## amorphous Si59Sc15Al14Ca12 oxynitride with 28% N
ML-r2SCAN+rVV10 results
remark: a learned potential made the glass
density: 2.91 g/cm³

## 1L-HfSe<sub>2</sub>/Au (100)
ML-r2SCAN+rVV10 results
unrelaxed work of separation: 0.66 J/m²